{"formula": "BaZnOS", "sg": "P3m1", "xc": "ML-HSE06", "heat of formation [eV/atom]": -1.9}
{"formula": "ZnAl2GeN4", "sg": "I-42m", "case": "carbon substitutional on nitrogen", "xc": "ML-HSE06", "remark": "further charges may be stable", "trap level Et − Ev (-1/0) [eV]": 1.7}
{"formula": "Co13Pt2", "sg": "P-1", "xc": "ML-r2SCAN", "heat of formation [eV/atom]": 0.0}
{"formula": "H10Ca2O7", "sg": "P-3m1", "xc": "ML-r2SCAN", "heat of formation [eV/atom]": -1.6}